amorphous Hf64La26Al10 oxide by ML-r²SCAN (remark: a learned potential made the glass) => static dielectric constant 19.8
amorphous W₂₄Se₇₀S₆ (at.%) by ML-r²SCAN (remark: a learned potential made the glass) => static dielectric constant 11.0
amorphous Ta2O5/Al2O3-doped ZrO2 (16.4 mol% Ta2O5 and 4.8 mol% Al2O3) by ML-r²SCAN (remark: a learned potential made the glass) => static dielectric constant 21.3
amorphous Si₃₃Sb₄₉Te₁₈ (at.%) by ML-r²SCAN (remark: a learned potential made the glass) => static dielectric constant 26.4
amorphous (HfO₂)₀.₅(CaO)₀.₅ by ML-r²SCAN (remark: a learned potential made the glass) => static dielectric constant 15.7
amorphous B78Ba16Y6 oxynitride with 80% N by ML-r²SCAN (remark: a learned potential made the glass) => static dielectric constant 8.9
amorphous Fe₅₁Pd₂₅O₈H₁₆ (at.%, density 1.671 g/cm³) by ML-r²SCAN (remark: a learned potential made the glass) => static dielectric constant 13.4
amorphous (Bi₂O₃)₀.₅₅(WO₃)₀.₄₅ by ML-r²SCAN (remark: a learned potential made the glass) => static dielectric constant 23.0
amorphous Si₁₄Te₅₆S₃₀ (at.%) by ML-r²SCAN (remark: a learned potential made the glass) => static dielectric constant 19.8
amorphous (GeO₂)₀.₉₃(Bi₂O₃)₀.₀₇ by ML-r²SCAN (remark: a learned potential made the glass) => static dielectric constant 7.18
amorphous (In₂O₃)₀.₂₅(SnO₂)₀.₃₆₂(GeO₂)₀.₂₁₂(WO₃)₀.₁₇₅ by ML-r²SCAN (remark: a learned potential made the glass) => static dielectric constant 14.0
amorphous Al₀.₅₈La₀.₄₂O₀.₉₄₇N₀.₃₆₈ by ML-r²SCAN (remark: a learned potential made the glass) => static dielectric constant 17.4